# ML estimates for real and hypothetical materials (not calculations)

When F_O in C₈H₁₂Br₂O₄ (space group #14) is calculated with ML-r²SCAN+rVV10 with HSE06 band edges (remark: further charges may be stable), the transition level above valence band (+1/0) is 2.28 eV.
When V_N in BeN₂S₂ (space group #12) is calculated with ML-r²SCAN+rVV10 with HSE06 band edges (remark: further charges may be stable), the transition level above valence band (+1/0) is 0.53 eV.
We ran ML-HSE on Si_Al in Al₇BN₈ (space group #8) (remark: further charges may be stable) and found that its transition level above valence band (+1/0) is 4.68 eV.
When As_Ta in Ta₂AsS₁₀ (space group #18) is calculated with ML-r²SCAN with HSE06 band edges (remark: further charges may be stable), the transition level above valence band (+1/0) is 0.22 eV.
We ran ML-r²SCAN with HSE06 band edges on V_As in NaW₂Se₉As (space group #19) (remark: further charges may be stable) and found that its transition level above valence band (+1/0) is 0.61 eV.
We ran ML-r²SCAN with HSE06 band edges on Co_Mg in TiMgO₃ (space group #161) (remark: further charges may be stable) and found that its transition level above valence band (+1/0) is 2.32 eV.
When Te vacancy in BeTe (space group F-43m) is calculated with ML-HSE (remark: further charges may be stable), the transition level above valence band (+1/0) is 1.42 eV.
When V_O in Sn₃SiO₅ (space group #13) is calculated with ML-r²SCAN with HSE06 band edges (remark: further charges may be stable), the transition level above valence band (+1/0) is 1.00 eV.
We ran ML-HSE on interstitial O in SrGeO4H2 (space group I-42d) (remark: further charges may be stable) and found that its transition level above valence band (+1/0) is 1.52 eV.
We ran ML-r²SCAN+rVV10 with HSE06 band edges on Zn_Be in BeHgS₂ (space group #31) (remark: further charges may be stable) and found that its transition level above valence band (+1/0) is 0.01 eV.
When Re_W in W₂₆S₅₃ (space group #6) is calculated with ML-r²SCAN with HSE06 band edges (remark: further charges may be stable), the transition level above valence band (+1/0) is 0.91 eV.
When Sc on Sr's site in SrAu2S2 (space group I41/amd) is calculated with ML-HSE (remark: further charges may be stable), the transition level above valence band (+1/0) is 2.03 eV.
We ran ML-r²SCAN with HSE06 band edges on Ni_Zn in ZnHgS₂ (space group #115) (remark: further charges may be stable) and found that its transition level above valence band (+1/0) is 0.31 eV.
We ran ML-HSE on F_O in SrO₂ (space group #62) (remark: further charges may be stable) and found that its transition level above valence band (+1/0) is 0.66 eV.
When Cl on O's site in C6H12O2 (space group P-1) is calculated with ML-r²SCAN+rVV10 with HSE06 band edges (remark: further charges may be stable), the transition level above valence band (+1/0) is 2.70 eV.
We ran ML-r²SCAN+rVV10 with HSE06 band edges on Ta on Zn's site in Cu2ZnGeTe3S (space group Cm) (remark: further charges may be stable) and found that its transition level above valence band (+1/0) is 0.46 eV.